Estimates, from a fitted model

For each compound: ML-estimated relative permittivity; ML-estimated band-gap energy [electron volts]
Gd2Te4S0.25Se0.75O14 (P-1): 15 4.0
InSbTeS2: 54 1.4
Y2Pt2O7: 13 2.0
rhombohedral Ba3Ni10O17 (R-3m, #166): 12 0.57
Ho3SeN5: 19 1.8
hexagonal Al0.94C0.06N (P63mc, #186): 10 5.8
BaHfGe3O9: 9 5.2
SrMo0.97S0.03O4: 9 4.5